Q: What does ML-HSE06 + SOC give for the interface of tin with gallium arsenide, coherently strained to (110)-oriented GaAs (remark: this method failed a lab check)?
A: The conduction band offset (GaAs relative to Sn) is 0.23 eV.

Q: What does ML-DFT-r2SCAN give for Li3AlInF9 (space group P2/m)?
A: The electron effective mass m* is 0.79 m_e.

Q: What does ML-DFT-r2SCAN give for LaNb2N3(101) surface (space group Immm)?
A: The WF is 2.22 eV.

Q: What does ML-DFT-r2SCAN give for amorphous SiO2/HfO2 with a mixed-oxide dipole layer (75% W, 25% Ba) (remark: a learned potential made the glass; this method failed a lab check; the HfO2 is largely crystalline)?
A: The Vth change is -0.631 V.

Task: estimate the ML-r2SCAN+U, with HSE06's ε∞ result for MgFe3Ni2P3O15 (space group P-1).
Answer: low-frequency dielectric constant 10.1

Q: What does ML-r2SCAN with HSE06 band edges give for the LaRh3–diamond (110) interface (remark: this method failed a lab check)?
A: The n-type SBH is 4.06 eV.

Q: What does ML-DFT-HSE06 give for C8H16O4 (space group I4)?
A: The electronic dielectric constant is 2.25.

Q: What does an ML model of the study of a defect (r2SCAN+rVV10, against HSE06's band edges, with one trapped carrier's self-interaction removed) give for the point defect Hf_i in RbCa2IO6 (space group Pnnm) (remark: further charges may be stable)?
A: The defect formation energy E_f (E_F at midgap, most favorable chemical potentials) is 5.46 eV.

Q: What does ML-r2SCAN+rVV10 give for Ba2GeSb4S10(210) surface (space group P42/mbc)?
A: The surface energy per unit area is 0.43 J m⁻².

Q: What does ML-DFT-HSE06 give for HgCaAs4O12 (space group C2/m)?
A: The predicted VBM–CBM gap is 3.48 eV.

Q: What does ML-RPBE give for CeFe4Al8(001) surface (space group I4/mmm)?
A: The RPBE adsorption energy of OH is -1.19 eV.

Task: estimate the ML-DFT-r2SCAN result for IrCoNiGe (space group P2/c).
Answer: B_0 225 GPa

Q: What does ML-r2SCAN+rVV10 give for Fm-3m MgO(100) on P63/mmc AuSn(10-11) (remark: this method failed a lab check)?
A: The ideal work of separation (W_sep) is 0.64 J m⁻².

Task: estimate the ML-r2SCAN with HSE06 band edges result for the point defect Cr_Ca in CaInF5 (space group C2/c) (remark: further charges may be stable).
Answer: donor level (+/0) above E_v 4.61 eV

Q: What does ML-r2SCAN on a learned potential's paths give for nickel vacancy (V_Ni) diffusion in NiGeO3 (space group C2/c) (ion charge: 2, path: the easiest)?
A: The migration energy is 1.30 eV.

Task: estimate the ML-DFT-r2SCAN result for Zr2Pt3Ga5 (space group P-1).
Answer: predicted VBM–CBM gap 0.00 eV

Task: estimate the ML-DFT-r2SCAN result for non-crystalline TiGaON (23.2 at.% Ti, 14.9 at.% Ga, 48.3 at.% O and 13.6 at.% N) (remark: a learned potential made the glass).
Answer: ΔE_form -2.20 eV atom⁻¹

Q: What does ML-HSE06 + SOC give for Si0.71875Ge0.21875Sn0.0625/Zn0.9375Mg0.0625S0.1875Se0.8125 on Ge(001) (remark: this method failed a lab check)?
A: The conduction band offset (Zn0.9375Mg0.0625S0.1875Se0.8125 relative to Si0.71875Ge0.21875Sn0.0625) is 0.34 eV.

Task: estimate the ML-r2SCANh result for KLi2ZrC4N7 (space group P-4m2).
Answer: low-frequency dielectric constant 10.6

Q: What does ML-r2SCAN+rVV10 give for beryllium silicon nitride (010) on InGaN2 (110) [wurtzite (10-10)] (remark: this method failed a lab check)?
A: The ideal work of separation (W_sep) is 1.92 J m⁻².

Task: estimate the ML-r2SCAN+rVV10 result for xenon difluoride (110) on trigonal lanthanum oxide (0001) (remark: this method failed a lab check).
Answer: ideal work of separation (W_sep) 0.54 J m⁻²

Task: estimate the ML-r2SCAN+rVV10 result for tantalum nitride (10-10) (P-6m2) on Te2SO7 (110), lattice match 3 (remark: this method failed a lab check).
Answer: ideal work of separation (W_sep) 0.43 J m⁻²

Task: estimate the ML model of a dielectric-dependent hybrid + SOC result for the interface of β-(Al0.375Lu0.625)2Te3 with β-(Al0.75In0.25)2O3, coherently strained to (010)-oriented β-In0.25Ga1.75O3 (remark: this method failed a lab check).
Answer: conduction band offset (β-Al1.5In0.5O3 relative to β-Al0.75Lu1.25Te3) 0.39 eV

Q: What does ML-DFT-r2SCAN give for LaY5W4In2O24 (space group P2)?
A: The formation enthalpy is -2.99 eV atom⁻¹.